Predictions of a model fitted to DFT (not calculations).

Calculations on Sr5Te2As3P5Ru5 (space group P4/nmm) with ML-r2SCAN yield a single-crystal elastic constant C44 of 25.5 GPa.

With ML-r²SCAN shifted to the HSE06 gap, we obtain for Cs₂Ba₂(CO₃)₃ (space group I2₁3, No. 199) a direct absorption edge (α = 10 μm⁻¹) of 7.39 eV.

Calculations on Cs₄VMo₃(NO₄)₈ (space group P3̄, No. 147) with ML-r²SCAN+U yield a Young's modulus E of 24.8 GPa.

With ML-r2SCAN, we obtain for LaRh₂InAl intermetallic (space group P321, No. 150) an Im ε_inter at ħω = 1.25 eV of 26.6.

Calculations on SnC (space group Fm-3m) with ML-r2SCAN yield a total density of states (TDOS) at E_F of 0.342 per eV per atom.

Calculations on CaY₃Hf₄Re₁₂Os₄ (space group R3̄m, No. 166) with ML-r2SCAN yield an estimated E_g^SOC of 0.00 eV.

Calculations on interstitial As in Sr3AlAs3 (space group Cmce) with ML-HSE06 (remark: further charges may be stable) yield a transition level ε(0/+) measured down from the CBM of 1.00 eV.

With ML-r2SCAN, we obtain for TmNbIr₄ intermetallic (space group F4̄3m, No. 216) a reflectance at the dip of 60.2 %.